Approximate values from a learned model for real and hypothetical materials (not simulated directly):

When orthorhombic AlLa2NO3 [I2_12_12_1] (at 300 K) is calculated with ML-r²SCAN, the isotope-pure lattice thermal conductivity (LTC) is 3.4 W m-1 K-1.

When rhombohedral sodium vanadium trioxide [R32] (at 300 K) is calculated with ML-r²SCAN, the isotope-pure lattice thermal conductivity (LTC) is 1.75 W m-1 K-1.

We ran ML-r²SCAN on orthorhombic Ca4O9Ta2 [Pbcn] (at 300 K) and found that its isotope-pure lattice thermal conductivity (LTC) is 3.20 W m-1 K-1.

When AgInSnTe4 [I-4] (temperature: 300) is calculated with ML-r²SCAN, the isotopically pure average lattice thermal conductivity at 300 K (r2SCAN, BTE) is 1.92 W m-1 K-1.

When MnIn3Ag3Te4Se3 [P21] (at 300 K) is calculated with ML-r²SCAN+rVV10, the isotope-pure lattice thermal conductivity (LTC) is 0.78 W m-1 K-1.

When Sc2IF5 [Pbam] (at 300 K) is calculated with ML-r²SCAN, the isotope-pure lattice thermal conductivity (LTC) is 2.42 W m-1 K-1.

When orthorhombic Al2BaTe4 [Fddd] (at 300 K) is calculated with ML-r²SCAN+rVV10, the isotope-pure lattice thermal conductivity (LTC) is 1.49 W m-1 K-1.

When rhombohedral CsHf2O12P3 [R-3c] (at 300 K) is calculated with ML-r²SCAN, the isotope-pure lattice thermal conductivity (LTC) is 1.98 W m-1 K-1.

When Ti2HfO6 [P-31m] (temperature: 300) is calculated with ML-r²SCAN, the isotopically pure average lattice thermal conductivity at 300 K (r2SCAN, BTE) is 5.7 W m-1 K-1.

When Zn3MnS4 [P-4m2] (temperature: 300) is calculated with ML-r²SCAN+rVV10, the isotopically pure average lattice thermal conductivity at 300 K (r2SCAN, BTE) is 24.6 W m-1 K-1.

We ran ML-r²SCAN+rVV10 on CsCuSe4 [P212121] (temperature: 300) and found that its isotopically pure average lattice thermal conductivity at 300 K (r2SCAN, BTE) is 0.62 W m-1 K-1.

When monoclinic KMnO2 [C2/m] (at 300 K) is calculated with ML-r²SCAN+U, the isotope-pure lattice thermal conductivity (LTC) is 9.4 W m-1 K-1.

We ran ML-r²SCAN on triclinic O7Rb2Sn3 [P-1] (at 300 K) and found that its isotope-pure lattice thermal conductivity (LTC) is 3.5 W m-1 K-1.

When Zn2LuO2N [R3m] (temperature: 300) is calculated with ML-r²SCAN, the isotopically pure average lattice thermal conductivity at 300 K (r2SCAN, BTE) is 21.2 W m-1 K-1.

We ran ML-r²SCAN on orthorhombic Ca3MoN4 [Pmn2_1] (at 300 K) and found that its isotope-pure lattice thermal conductivity (LTC) is 10.8 W m-1 K-1.

When triclinic B6Bi3O14 [P1] (at 300 K) is calculated with ML-r²SCAN, the isotope-pure lattice thermal conductivity (LTC) is 2.50 W m-1 K-1.

We ran ML-r²SCAN on monoclinic BK3O3 [P2_1/c] (at 300 K) and found that its isotope-pure lattice thermal conductivity (LTC) is 0.96 W m-1 K-1.

When monoclinic BiCs4InSn2 [C2/c] (at 300 K) is calculated with ML-r²SCAN, the isotope-pure lattice thermal conductivity (LTC) is 0.240 W m-1 K-1.

When triclinic Cs8O35TeTi12Zr4 [P1] (at 300 K) is calculated with ML-r²SCAN, the isotope-pure lattice thermal conductivity (LTC) is 1.25 W m-1 K-1.

We ran ML-r²SCAN on triclinic K3Nd2O13Rb11Sb2 [P1] and found that its isotopically pure average lattice thermal conductivity at 300 K (r2SCAN, BTE) is 0.63 W m-1 K-1.

We ran ML-r²SCAN+rVV10 on rhombohedral S3Se10Sn13 [R3] (temperature: 300) and found that its isotopically pure average lattice thermal conductivity at 300 K (r2SCAN, BTE) is 0.85 W m-1 K-1.

We ran ML-r²SCAN+rVV10 on orthorhombic BaS2SeZr [Pnma] (temperature: 300) and found that its isotopically pure average lattice thermal conductivity at 300 K (r2SCAN, BTE) is 1.61 W m-1 K-1.

We ran ML-r²SCAN+U on rhombohedral BNbO3 [R-3c] (at 300 K) and found that its isotope-pure lattice thermal conductivity (LTC) is 29.0 W m-1 K-1.

We ran ML-r²SCAN on monoclinic potassium lanthanum double tungstate [C2/m] (temperature: 300) and found that its isotopically pure average lattice thermal conductivity at 300 K (r2SCAN, BTE) is 2.35 W m-1 K-1.

We ran ML-r²SCAN on cubic Ba6Hf5O28Pb3Sr6 [Fm-3m] (at 300 K) and found that its isotope-pure lattice thermal conductivity (LTC) is 2.27 W m-1 K-1.

We ran ML-r²SCAN on CrInO4 [P2/c] (at 300 K) and found that its isotope-pure lattice thermal conductivity (LTC) is 6.4 W m-1 K-1.

When orthorhombic CdCsErTe3 [Cmcm] is calculated with ML-r²SCAN, the isotopically pure average lattice thermal conductivity at 300 K (r2SCAN, BTE) is 0.91 W m-1 K-1.

When K3TlMnCl6 [P-6m2] (at 300 K) is calculated with ML-r²SCAN+U+rVV10, the isotope-pure lattice thermal conductivity (LTC) is 0.54 W m-1 K-1.

We ran ML-r²SCAN on CsNaVAsO6 [C2/c] (at 300 K) and found that its isotope-pure lattice thermal conductivity (LTC) is 0.81 W m-1 K-1.

We ran ML-r²SCAN on Ga3Nb12SbO36 [Cm] (at 300 K) and found that its isotope-pure lattice thermal conductivity (LTC) is 2.45 W m-1 K-1.

When orthorhombic Ba4Cs2O24Sb2Sn7 [P222_1] (temperature: 300) is calculated with ML-r²SCAN, the isotopically pure average lattice thermal conductivity at 300 K (r2SCAN, BTE) is 2.89 W m-1 K-1.

When AlMo3O6 [P-1] (at 300 K) is calculated with ML-r²SCAN, the isotope-pure lattice thermal conductivity (LTC) is 19.9 W m-1 K-1.